Approximate values: calculated results with some random noise added.

For the trap level E_t − E_v (+/2+) for La on Zr's site next to W on Hf's site in HfZrO4 (Pc, an ordered alloy), the approximate PBE0 value is 0.87 eV.
As for the (Be_{Al} + C_{N}) complex in wurtzite aluminium nitride (P6_3mc, no. 186), the trap level E_t − E_v (2-/-) with approximate DFT-HSE06 comes out at about 3.00 eV.
Result for Al on Si's site next to F on O's site in α-quartz SiO2 (P3221), approximate PBE0 level, trap level E_t − E_v (2-/0): 7.48 eV.
Going by approximate DFT-r2SCAN, the trap level E_t − E_v (2+/3+) for the (N_{O} + v_{Al}) complex in theta-aluminium oxide (remark: N_O–v_Al(+2) can rearrange into a lower defect; N_O–v_Al can rearrange into a lower defect) should be about 0.6 eV.
Going by approximate DFT-r2SCAN, the trap level E_t − E_v (-/0) for the (N_{C} + v_{C}) complex in carbon (Fd-3m, no. 227) should be about 2.53 eV.
